# Properties predicted by machine learning for real and hypothetical materials (not first-principles results)

We ran ML-DFT-HSE06 on SeMoO4 (space group P21) and found that its estimated E_gap is 1.73 eV. When a Mg antisite on the S site in Mg3BeS4 (space group P-43m) is calculated with ML-DFT-HSE06 (remark: further charges may be stable), the (1+/0) thermodynamic transition level above the valence band edge is 3.38 eV. When amorphous B2O3/P2O5-doped SiO2 (15.5 mol% B2O3 and 8.7 mol% P2O5) is calculated with ML-r²SCAN+rVV10 (remark: a learned potential made the glass), the energy of formation is -2.76 eV/atom. When YIr2 on InGaAs2(001) is calculated with ML-r²SCAN with HSE06 band edges (remark: this method failed a lab check), the Schottky barrier Φn is -0.29 eV. When Na2Ta2(V2O7)3 (space group P63/m) is calculated with ML-DFT-r2SCAN, the effective mass of electrons is 2.19 m₀. When Dy2W2O7 (space group P2) is calculated with ML-r²SCAN+U+rVV10, the heat of formation is -2.96 eV/atom. When ScRh2Cu (space group P4/mmm) is calculated with ML-DFT-r2SCAN, the modulus of rigidity (G) is 67 GPa. We ran ML-DFT-r2SCAN on a neutral N vacancy in ThRhN2 (space group Amm2) (nitrogen chemical potential at its upper limit) and found that its E_f is 0.89 eV. We ran ML-HSE06 with spin–orbit coupling on Al0.8125Ga0.1875P/AlP0.5625Sb0.4375 on GaAs(001) (remark: this method failed a lab check) and found that its valence band offset Ev(Al0.8125Ga0.1875P) − Ev(AlP0.5625Sb0.4375) is -0.83 eV. When C18H36F6N4TiO6S4 (space group P-1) is calculated with ML-r²SCAN+rVV10, the effective mass of electrons is 29 m₀. We ran ML-DFT-r2SCAN on Pd7Bi (space group Cmmm) and found that its heat of formation is -0.13 eV/atom. When LaIn2Sb (space group P4/mmm) is calculated with ML-DFT-r2SCAN, the modulus of rigidity (G) is 25.6 GPa.